Machine-learning estimates, not calculations

According to ML-r2SCAN+rVV10, a film of Rh (001) on ZrN (110) (remark: this method has passed no lab check, and failed one on pairs that react) has a work of separation of 4.6 J/m².